Crystal; Method; Remark; Modulus of elasticity in tension [GPa]
amorphous SiAlON (30.1 at.% Si, 6.6 at.% Al, 50 at.% O and 13.3 at.% N); ML-r²SCAN+rVV10; a learned potential made the glass; 109